Estimated by a model fitted to DFT

AcH$_2$(111)/Ta$_2$N(0001) / ML-estimated r2SCAN+rVV10 / interfacial work of separation: 2.5 J m⁻²